| Compound | Symmetry | Theory | Remark | ω_max(Γ) [1/cm] |
|---|---|---|---|---|
| lithium fluoride (Li7F16) | R-3, No. 148 | ML-r²SCAN+U | without LO-TO splitting | 676 |
| TiVSbO6 | Cc, No. 9 | ML-r²SCANh | without LO-TO splitting | 800 |
| Ca14Be3In7Re7Te43O6 | P1, No. 1 | ML-r2SCAN | without LO-TO splitting | 779 |
| lanthanum aluminum antimonide (La6AlSb2) | Fmmm, No. 69 | ML-r²SCAN+rVV10 | without LO-TO splitting | 196 |
| ScPtU | F-43m | ML-r2SCAN | without LO-TO splitting | 186 |
| La2TeS5 | R3, No. 146 | ML-r²SCAN+rVV10 | without LO-TO splitting | 348 |
| vanadium zinc molybdenum oxide (VZnMo2O7) | P-3m1, No. 164 | ML-r²SCAN+U | without LO-TO splitting | 785 |
| Ni3MgSe4 | P4/mmm | ML-HSEsol | without LO-TO splitting | 287 |
| Ga4Sn3O12 | I-4 | ML-r2SCAN | without LO-TO splitting | 766 |
| Y-Mn-Zn compound Y4MnZn | P-1, No. 2 | ML-r2SCAN | without LO-TO splitting | 195 |
| gadolinium bismuth oxide (Gd3BiO6) | R-3, No. 148 | ML-r2SCAN | without LO-TO splitting | 568 |
| indium gallium bismuth fluoride (InGa3Bi2F18) | R-3, No. 148 | ML-r²SCAN+U | without LO-TO splitting | 607 |
| CaPbTeO6 | P-31c | ML-r2SCAN | without LO-TO splitting | 665 |
| PH15C8Se8N2O3 | P-1, No. 2 | ML-r²SCAN+U | without LO-TO splitting | 3493 |
| RbMgBO3 | P213, No. 198 | ML-r2SCAN | without LO-TO splitting | 1334 |
| Ba2PdTaO6 | Fm-3m | ML-r2SCAN | without LO-TO splitting | 753 |
| LuMgSc2Nb2O10 | P-1 | ML-r²SCAN+U | without LO-TO splitting | 760 |
| Ge2N3H | Cmc21, No. 36 | ML-r²SCAN+rVV10 | without LO-TO splitting | 3233 |
| K2TeO3 | P21/c | ML-r²SCAN+rVV10 | without LO-TO splitting | 751 |
| SrSnSiO5 | C2/c, No. 15 | ML-r²SCANh | without LO-TO splitting | 975 |
| manganese iron lead oxide (MnFePb2O6) | P1, No. 1 | ML-r²SCAN+U | without LO-TO splitting | 651 |
| Ba5O(PO4)3 | P63/m, No. 176 | ML-r2SCAN | without LO-TO splitting | 1111 |
| Mo3Sc | Pm-3n | ML-r2SCAN | without LO-TO splitting | 288 |
| SrLi6Al2Hg3S10 | P64 | ML-r2SCAN | without LO-TO splitting | 508 |